Machine-learning estimates, not calculations

formula & symmetry & case & functional & binding energy (positive if they attract) (Fermi level at the conduction band's bottom) [eV] \\
\hline
monoclinic HfO2 & P21/c & Be on Hf's site next to a vacancy of Hf & surrogate HSE06 & -0.92 \\
monoclinic indium gallium zinc oxide InGaZnO$_4$ & P2/m & Li$_\text{In}$–Co$_\text{i}$ pair, an ordered alloy & ML-predicted HSE06 & 1.59 \\